Estimates, from a fitted model

Example 2.3. GaSe0.25O0.75 (P6_3mc) has an ML-estimated band gap of 1.90 eV.

Example 2.3. TiBiIr has an ML-estimated band gap of 1.53 eV.